amorphous B51Fe25Zr24 oxynitride with 50% N | ML-r2SCAN+rVV10 (remark: a learned potential made the glass) | ρ: 3.96 g/cm³
C₆H₁₂MgO₁₄As₂ (P1̄) | ML-r2SCAN and r2SCAN+rVV10 | ε_inf: 2.61
LiYAsH (P4/nmm) | ML-r2SCAN meta-GGA | hole effective mass: 0.308 m_0
amorphous Zr31Hf29La22Y18 oxide | ML-r2SCAN+rVV10 (remark: a learned potential made the glass) | elastic modulus (E): 119 GPa
Ta₀.₅₅Zr₀.₃₈B₀.₀₇O₂.₂₄ glass | ML-r2SCAN with HSE06's shift (remark: a learned potential made the glass; this method failed a lab check) | predicted Tauc gap: 4.78 eV
GdBiCuO₄ (I4mm) | ML-HSE06 hybrid DFT | predicted VBM–CBM gap: 1.76 eV
V(100) (Im3̄m) contact to GdAlO₃(100) (Pnma), coincidence cell 3 | ML-r2SCAN+rVV10 with HSE06 band edges (remark: this method failed a lab check; 4f levels left out) | barrier height Φ_Bn: 2.18 eV
RuTa gate on a-ZrO₂, interfacial oxygen 2 nm⁻² | ML-r2SCAN meta-GGA (remark: a learned potential made the glass) | ideal work of separation with unrelaxed surfaces: 3.58 J/m2